Calculated results with some random noise added

| Formula | Symmetry | Case | Theory | +1/0 level relative to the VBM [eV] |
|---|---|---|---|---|
| monoclinic HfO2 | P21/c | Ti substituting for Hf | approximate HSE06 | 0.11 |